{"formula": "HfTi3Pd2", "sg": "P4mm", "xc": "ML-DFT (r2SCAN)", "ħω_p [eV]": 3.92}
{"formula": "PuCdHgPbO6", "sg": "C2/m", "case": "T = 300 K", "xc": "ML-r²SCAN+U", "lattice contribution to thermal conductivity in the isotopically pure limit [W/(m·K)]": 2.37}
{"formula": "Ni5Pd12Ru10", "sg": "R3m", "xc": "ML-DFT (r2SCAN)", "incompressibility [GPa]": 231}
{"formula": "Rh host with Pt solute at T = 900 K", "xc": "ML-DFT (r2SCAN)", "ΔG_seg (bulk → GB) [eV]": -0.21}
{"formula": "Bi2TiCo", "sg": "P4/mmm", "xc": "ML-DFT (r2SCAN)", "incompressibility [GPa]": 58}
{"formula": "Sr2Zn6Ga4CuAg4", "sg": "P21/c", "xc": "ML-DFT (PBEsol)", "incompressibility [GPa]": 75}
{"formula": "Sr2NiRh2", "sg": "Cmce", "case": "(010) surface", "xc": "an ML model of the study of adsorption in HSE06 (starting from r²SCAN's structures)", "hydrogen adsorption energy calculated with the HSE06 hybrid functional [eV]": -0.76}
{"formula": "Tb2MgNi6Al9", "sg": "P6/mmm", "xc": "ML-DFT (r2SCAN)", "remark": "4f levels left out", "predicted bandgap [eV]": 0.00}
{"formula": "NdNiB5O10", "sg": "P21/c", "xc": "ML-r²SCAN+U", "enthalpy of formation [eV/atom]": -2.75}
{"formula": "Mn5Cr3In10Ga2O30", "sg": "P1", "case": "(011) surface", "xc": "ML-DFT (r2SCAN)", "γ_surf [J m-2]": 1.24}
{"formula": "SrTl8Mo3AsO18", "sg": "P2", "xc": "ML-hybrid DFT (HSE06)", "predicted bandgap [eV]": 1.53}
{"formula": "CaY2Si2", "sg": "P4/mbm", "xc": "ML-hybrid DFT (HSE06)", "predicted bandgap [eV]": 0.00}